Learned estimates of DFT results for real and hypothetical materials (not simulated directly)

| formula | symmetry | functional | electronic polarisability [Å³ per formula unit] |
|---|---|---|---|
| tetragonal Na5Tb4Ge4O16F | I-4, No. 82 | ML-r2SCAN meta-GGA | 37.9 |
| tetragonal RbTl2V3F18 | P42/mcm, No. 132 | ML-HSE06 hybrid DFT | 28.4 |
| monoclinic Tl2Ge2O3 | C2/c, No. 15 | ML-r²SCAN and r²SCAN+rVV10 | 22.6 |
| tetragonal ZnCdS2 | I-42d, No. 122 | ML-r²SCAN and r²SCAN+rVV10 | 12.5 |
| monoclinic Sr2NiTeO6 | C2/m, No. 12 | ML-r²SCAN+U and HSE06 | 14.5 |
| orthorhombic BaAg2PbO4 | I222, No. 23 | ML-r2SCAN meta-GGA | 20.3 |
| monoclinic CaFeCr2O8 | C2/m, No. 12 | ML-r²SCAN+U and HSE06 | 21.6 |
| monoclinic NiTi3(BO3)4 | C2, No. 5 | ML-HSE06 hybrid DFT | 24.6 |
| SrCaAg4S4 | C2 | ML-HSE06 hybrid DFT | 32.9 |
| orthorhombic BaTa2O6 | C222, No. 21 | ML-r2SCAN meta-GGA | 16.1 |
| triclinic CaGa2Si2O8 | P-1, No. 2 | ML-r2SCAN meta-GGA | 15.0 |
| orthorhombic Co2O(TlO3) | Pnma, No. 62 | ML-r²SCAN+U and HSE06 | 12.8 |
| orthorhombic InAuO3 | Pbcm, No. 57 | ML-HSE06 hybrid DFT | 8.9 |
| Tl4BaS7 | Pmn21 | ML-HSE06 hybrid DFT | 54.3 |
| PtSeO | C2/m | ML-HSE06 hybrid DFT | 8.8 |
| In7Te10 | R32 | ML-r²SCAN and r²SCAN+rVV10 | 85 |
| cubic Rb2ReCl6 | Fm-3m, No. 225 | ML-r²SCAN+rVV10 and HSE06 | 22.5 |
| trigonal TmLiTe2Se6 | P-31c, No. 163 | ML-HSE06 hybrid DFT | 47.7 |
| BaMgH4 | Cmc21 | ML-r²SCAN and HSE06 | 9.8 |
| CuHfO3 | Pmma | ML-r²SCAN+rVV10 and HSE06 | 7.5 |
| triclinic ZnAgZr2F11 | P-1, No. 2 | ML-HSE06 hybrid DFT | 15.5 |
| orthorhombic CaSi2Se5 | Pbam, No. 55 | ML-r²SCAN and r²SCAN+rVV10 | 31.8 |
| triclinic VFe2Si2O8 | P-1, No. 2 | ML-HSE06 hybrid DFT | 16.6 |
| triclinic CdGaAlTeSe3 | P1, No. 1 | ML-r²SCAN and r²SCAN+rVV10 | 29.5 |
| tetragonal Sr2Be3As2O2 | I4/mmm, No. 139 | ML-HSE06 hybrid DFT | 20.2 |
| Ag(O2)F | P21 | ML-HSE06 hybrid DFT | 6.70 |
| monoclinic GaH4Ni(HCO2)Cl2 | C2/c, No. 15 | ML-r²SCAN+U+rVV10 and HSE06 | 12.8 |
| rhombohedral BaMnSe2O6 | R3, No. 146 | ML-r²SCAN+U and HSE06 | 16.4 |
| tetragonal BeGa2Te4 | I-4, No. 82 | ML-HSE06 hybrid DFT | 34.2 |
| rhombohedral BiOF | R-3m, No. 166 | ML-r2SCAN meta-GGA | 5.57 |
| Ba2MoO3F4 | Cc | ML-r2SCAN meta-GGA | 15.9 |
| tetragonal Bi2ZnO4 | P4/ncc, No. 130 | ML-PBEsol+U | 16.4 |